Machine-learning estimates, not calculations

diamond cubic Si (space group Fd-3m), nearest-neighbour configuration of the In-on-Si substitution and Zn substituting for Si; estimated HSE06 (remark: shallow levels aren't counted); 0/-1 ionization level above the VBM 0.51 eV
HfO2 (space group Pca21), complex of a C_O substitution and Li at a Hf site; ML-predicted HSE06 (remark: shallow levels aren't counted); -2/-3 thermodynamic level (from VBM) 3.98 eV
AlN (space group P63mc), migration of interstitial tantalum, wurtzite, charge +5; ML-r2SCAN; migration enthalpy 2.18 eV
monoclinic ZrO2 (space group P21/c), first-neighbour pair formed by the N interstitial and the Ge_Zr substitutional defect; ML-predicted HSE06 (remark: shallow levels aren't counted); transition level for +2/+1 relative to the VBM 2.04 eV
wurtzite GaN, first-neighbour pair formed by one Hf atom in place of a host Ga atom and N at an interstitial site; estimated HSE06; binding energy of the neutral pair 2.07 eV
4H-SiC, Mg on Si's site next to interstitial Ni; estimated HSE06; defect-pair binding energy for Mg_Si(-1) + Ni_i(+1) → Mg_Si–Ni_i(0) 1.97 eV
θ-Al2O3 (space group C2/m), nearest-neighbour pair of I substituting for O and the Cl_O substitutional defect; ML-HSE06; binding energy when E_F lies at the valence band's top -0.38 eV
α-quartz SiO2, B_Si-Hf_Si pair; estimated HSE06; binding energy (positive if they attract) (B_Si(-1) + Hf_Si(0) → B_Si–Hf_Si(-1)) 0.31 eV
La2O3 (space group P-3m1), interstitial Pd diffusion, hexagonal, charge +1; ML-estimated r2SCAN; rate-limiting migration barrier 0.78 eV
β-Ga2O3, Li interstitial immediately neighbouring Y substituting for Ga; estimated HSE06; neutral-state association energy 0.07 eV
h-BN, As_B-Cr_i pair; estimated HSE06; binding energy of the complex formed via As_B(-2) + Cr_i(0) → As_B–Cr_i(-2) 2.98 eV
InGaAs2 (space group P-4m2), lithium migration by the interstitial mechanism, ordered zinc-blende, charge +1; surrogate HSE06; migration barrier 0.47 eV
zinc-blende GaAs, S on interstitial sites with charge +2; estimated HSE06; kinetic barrier to long-range diffusion 1.24 eV
tetragonal SrTiO3 (space group I4/mcm), In on Sr's site next to La on Sr's site; estimated HSE06 (remark: shallow levels aren't counted); ε(+2/+1) − E_V 3.37 eV